Compound, Symmetry, Theory, Rms Fermi velocity [×10⁵ m/s]
Ag3ZnAl3, "R3m, No. 160", ML-r2SCAN, 10.8